Learned estimates of DFT results for materials that may not exist (not first-principles results)

Within ML-r²SCAN, hexagonal Ti$_3$Fe$_3$GeSi$_2$ (P-62m) is found to have a reflectance (550 nm) of 51.7 %.
tetragonal Be$_{15}$ZnSi$_{16}$As$_{32}$ (I-4) was studied in ML-r2SCANh, where its density equals 4.13 g/cm³.
tetragonal K$_2$NbO$_3$F (I4mm) was studied in ML-r²SCAN, where its r2SCAN gap without the coupling equals 2.07 eV.
Within ML-r²SCAN, orthorhombic intermetallic MgRhZn (Imma) (remark: probably metallic, and in good metals electrons carry most of the heat) is found to have a minimum lattice thermal conductivity of 0.96 W/(m K).
rhombohedral MgGaAl$_2$As$_3$Se (R3m) was studied in ML-HSE06, where its density equals 3.97 g/cm³.
Within ML-HSE06, perovskite InGdO$_3$ is found to have a reflectance below the gap of 0.118.
Within ML-r2SCAN+rVV10, triclinic As$_2$P$_4$C$_3$O$_{19}$ (P-1) is found to have a cohesive energy of 5.27 eV/atom.
rhombohedral intermetallic HfNb$_2$Co$_9$ (R-3m) was studied in ML-r²SCAN, where its resistivity times mean free path equals 14.9 ×10⁻¹⁶ Ω m².
Within ML-HSE06, monoclinic RaSc$_2$F$_8$ (radium scandium fluoride) (C2) is found to have an estimated band gap with spin-orbit coupling of 8.57 eV.
Ca3Te2Si4O14 (C2/c) was studied in ML-r2SCAN+U shifted to the HSE06 gap, where its onset of direct absorption at 10 per μm equals 4.91 eV.
The (102) facet of tetragonal LuZnAsO (P4/nmm) was studied in ML-r²SCAN, where its filled surface states above valence top equals 0.400 eV.
monoclinic Sr$_2$PdTiO$_6$ (strontium palladium titanium oxide) (P2$_1$/c) was studied in ML-r²SCAN, where its Young's modulus equals 227 GPa.